These calculated values have been blurred a little, so none is exact.

For cadmium substituted for aluminum or gallium at the interface between AlN and the GaN(0001) substrate (2.85×10¹⁴ cm⁻²), the partition energy in AlN relative to GaN expected from approximate HSE06 is about 0.16 eV.
The energy to move the dopant from the silicon interior to the Si0.5Ge0.5 interior obtained with approximate r²SCAN for substitutional Pb on Ge or Si sites at the Si0.5Ge0.5/Si(111) interface (1.95×10¹⁴ cm⁻²) (remark: the alloy is an ordered stand-in) is -0.02 eV.
For reference, the approximate HSE06 partition energy in In0.25Ga0.75N relative to GaN for beryllium substituted for gallium or indium at the interface between In0.25Ga0.75N and the GaN(0001) substrate (2.85×10¹⁴ cm⁻²) is -0.3 eV.
Result for substitutional Bi on Ge or Si sites at the Si0.75Ge0.25/Si(110) interface (1.19×10¹⁴ cm⁻²) (remark: the alloy is an ordered stand-in), approximate r²SCAN level, energy to move the dopant from the silicon interior to the Si0.75Ge0.25 interior: about 0.0 eV.
Modelling substitutional Bi on the As site at the In0.25Ga0.75As/GaAs(001) interface (1.56×10¹⁴ cm⁻²) with approximate r²SCAN, one finds that the partition energy in In0.25Ga0.75As relative to GaAs is -0.1 eV.
